Q: What does ML-r²SCAN+rVV10 with HSE06 band edges give for a tetragonal PbF4(001)/orthorhombic Ba2ZnBi2(010) stack?
A: The valence band step from Ba2ZnBi2 to PbF4 is -4.0 eV.

Q: What does ML-r²SCAN+rVV10 give for tin zirconium oxide glass (Sn0.83Zr0.17O2) (remark: a learned potential made the glass)?
A: The Young modulus is 130 GPa.

Task: estimate the ML-HSE06 result for a neutral Se vacancy (V_Se) in NaAgSe (P1) (Se-rich).
Answer: E_form 2.3 eV

Task: estimate the ML-r2SCAN result for Ca4VP15Ir7 (Cmcm).
Answer: elastic shear modulus 80 GPa